La2B5Ir2Pt3W4 in No. 69; ML-r2SCAN; shear modulus: 121 GPa
monolayer SnSe on PtTe2; ML-r²SCAN+rVV10; unrelaxed work of separation: 0.39 J/m²
Ni5PtRhAu3 in P-42m; ML-r2SCAN; bulk modulus: 189 GPa
Cu10Te4S13 in Cm; ML-r2SCAN; mean electron mass: 0.98 m_e
Rh4FeV4 in No. 139; ML-r2SCAN; plasma frequency: 3.35 eV
Mg2ZnN2 in No. 166; ML-r2SCAN; static permittivity: 10.2
Pb3Te2Cl4(101) surface in No. 58; ML-r²SCAN+rVV10; ionization energy: 5.78 eV
SrAs in No. 189, Si replacing As; ML-r²SCAN+rVV10 with HSE06 band edges (remark: further charges may be stable); transition level above valence band (0/-1): 0.53 eV
Nb2ZrRuAu2Ga3 in Amm2; ML-r2SCAN; plasma frequency: 2.26 eV
VPd6Tl in Fm-3m, (210) surface; ML-r2SCAN; work function: 4.47 eV
NpTlO4 in No. 15; ML-r2SCAN; mean electron mass: 7.2 m_e
Mg2SiO4 in No. 227, N replacing O; ML-HSE06 (remark: further charges may be stable); transition level above valence band (+1/0): 1.79 eV
Cl solute in W at 550 K; ML-r2SCAN; free energy of segregation to grain boundaries: -2.81 eV
IrY6O12 in No. 148; ML-r²SCAN, quasi-harmonic to first order; mean linear thermal expansion at 300 K by r2SCAN: 7.8 10⁻⁶/K
ZnO in No. 131, neutral vacant O site, O-rich limit; ML-r2SCAN; defect formation energy: 3.86 eV
RbNp(PO4)2 in C2/m, at 300 K; ML-r²SCAN+U; isotopically pure lattice thermal conductivity: 1.63 W/(m K)
W2CoInO8 in No. 3, neutral vacant O site, O-rich limit; ML-r²SCAN+U; defect formation energy: 4.58 eV
monolayer BiOI contacted by RuO2(110); ML-r²SCAN+rVV10 with HSE06 band edges (remark: this method failed a lab check); electron barrier: 0.28 eV
fcc Cu, dilute Ru solute; ML-r2SCAN; heat of solution from its element: 1.06 eV
Rh9IrCo4MnZr in No. 123; ML-r2SCAN; predicted band gap: 0.00 eV
monolayer MoSe2 on Ti2CCl2; ML-r²SCAN+rVV10; unrelaxed work of separation: 0.29 J/m²
ScTmO3 in No. 2; ML-r²SCAN+U; bulk modulus: 164 GPa
Sc4Mn4Ag4Te3Se9 in P2/c, (111) surface; ML-r2SCAN; ionization energy: 5.09 eV
Ag5SnVO7 in P21; ML-r2SCAN; energy of formation: -1.10 eV/atom